Compound, Method, Remark, Electron barrier [eV]
amorphous Lu2Zr2O7/germanium insulator-semiconductor interface, ML-r2SCAN with hybrid band edges, a learned potential made the glass; this method failed a lab check, 2.61
amorphous Ga0.9Be0.1O1.05N0.26 on 4H-SiC, ML-r2SCAN with hybrid band edges, a learned potential made the glass; this method failed a lab check, -1.05
amorphous boron oxide/Ge7Sn insulator-semiconductor interface, ML-r2SCAN with hybrid band edges, a learned potential made the glass; this method failed a lab check, 4.95
amorphous Ti0.7B0.3O1.13N0.48/4H-SiC insulator-semiconductor interface, ML-r2SCAN with hybrid band edges, a learned potential made the glass; this method failed a lab check, -0.47
amorphous SiO2 on In2AsP, ML-r2SCAN with hybrid band edges, a learned potential made the glass; this method failed a lab check, 4.77
amorphous La0.6Sc0.4O1.5/1L tungsten diselenide insulator-semiconductor interface, ML-r2SCAN with hybrid band edges, a learned potential made the glass; this method failed a lab check, 2.96
amorphous Ge2In2O7/germanium insulator-semiconductor interface, ML-r2SCAN with hybrid band edges, a learned potential made the glass; this method failed a lab check, -0.06
amorphous SnxSi1−xO2 (x = 0.7)/1L molybdenum ditelluride insulator-semiconductor interface, ML-r2SCAN with hybrid band edges, a learned potential made the glass; this method failed a lab check, -1.05
amorphous Hf0.8Sr0.2O1.54N0.17/gallium arsenide insulator-semiconductor interface, ML-r2SCAN with hybrid band edges, a learned potential made the glass; this method failed a lab check, 1.99
amorphous P0.8Mg0.2O2.2/gallium nitride insulator-semiconductor interface, ML-r2SCAN with hybrid band edges, a learned potential made the glass; this method failed a lab check, 4.68
amorphous Ta0.6Sc0.4O2.1/4H-SiC insulator-semiconductor interface, ML-r2SCAN with hybrid band edges, a learned potential made the glass; this method failed a lab check, 0.42
amorphous Nb2Ti2O9/1L tungsten diselenide insulator-semiconductor interface, ML-r2SCAN with hybrid band edges, a learned potential made the glass; this method failed a lab check, -0.42
amorphous Sc0.8Y0.2O1.5 on GaN, ML-r2SCAN with hybrid band edges, a learned potential made the glass; this method failed a lab check, 1.63
amorphous Al0.7Nd0.3O0.6N0.6/gallium nitride insulator-semiconductor interface, ML-r2SCAN with hybrid band edges, a learned potential made the glass; this method failed a lab check; 4f levels left out, 1.25
amorphous Hf2Ga2O7/gallium nitride insulator-semiconductor interface, ML-r2SCAN with hybrid band edges, a learned potential made the glass; this method failed a lab check, 1.36
amorphous Hf0.6La0.4O1.54N0.17/3C-SiC insulator-semiconductor interface, ML-r2SCAN with hybrid band edges, a learned potential made the glass; this method failed a lab check, 2.46
amorphous Ge0.9Si0.1O1.33Sc0.15/gallium nitride insulator-semiconductor interface, ML-r2SCAN with hybrid band edges, a learned potential made the glass; this method failed a lab check, 1.36
amorphous Sc0.8Al0.2O0.8N0.2/4H-SiC insulator-semiconductor interface, ML-r2SCAN with hybrid band edges, a learned potential made the glass; this method failed a lab check, 0.31
amorphous Mg0.7Zr0.3O1.3 on monolayer WS2, ML-r2SCAN with hybrid band edges, a learned potential made the glass; this method failed a lab check, 2.70
amorphous Nd0.6Hf0.4O1.7/1L tungsten disulfide insulator-semiconductor interface, ML-r2SCAN with hybrid band edges, a learned potential made the glass; this method failed a lab check; 4f levels left out, 3.07
amorphous Pr0.6Sc0.4O1.5 on InGaAs2, ML-r2SCAN with hybrid band edges, a learned potential made the glass; this method failed a lab check; 4f levels left out, 2.70
amorphous samarium tantalate/4H-SiC insulator-semiconductor interface, ML-r2SCAN with hybrid band edges, a learned potential made the glass; this method failed a lab check; 4f levels left out, 0.28
amorphous Zr0.7Nb0.3O2.15/gallium nitride insulator-semiconductor interface, ML-r2SCAN with hybrid band edges, a learned potential made the glass; this method failed a lab check, 0.98
amorphous In0.6Hf0.4O1.7 on monolayer WSe2, ML-r2SCAN with hybrid band edges, a learned potential made the glass; this method failed a lab check, -0.51
amorphous Al0.8Hf0.2O1.37N0.15/4H-SiC insulator-semiconductor interface, ML-r2SCAN with hybrid band edges, a learned potential made the glass; this method failed a lab check, 0.98
amorphous Ta0.8Nb0.2O1.52N0.65/Si3Ge insulator-semiconductor interface, ML-r2SCAN with hybrid band edges, a learned potential made the glass; this method failed a lab check, 0.26
amorphous Lu0.8Hf0.2O1.6/1L molybdenum disulfide insulator-semiconductor interface, ML-r2SCAN with hybrid band edges, a learned potential made the glass; this method failed a lab check, 3.18
amorphous Ge0.9Y0.1O1.95 on Ge, ML-r2SCAN with hybrid band edges, a learned potential made the glass; this method failed a lab check, 1.36
amorphous Al0.5Hf0.5N1.17/3C-SiC insulator-semiconductor interface, ML-r2SCAN with hybrid band edges, a learned potential made the glass; this method failed a lab check, 1.24
amorphous Ta0.6Zn0.4O1.63N0.18 on GaN, ML-r2SCAN with hybrid band edges, a learned potential made the glass; this method failed a lab check, 1.29
amorphous hafnium oxide/Ge7Sn insulator-semiconductor interface, ML-r2SCAN with hybrid band edges, a learned potential made the glass; this method failed a lab check, 3.08
amorphous As0.7Nd0.3O2.2 on monolayer WS2, ML-r2SCAN with hybrid band edges, a learned potential made the glass; this method failed a lab check; 4f levels left out, 0.98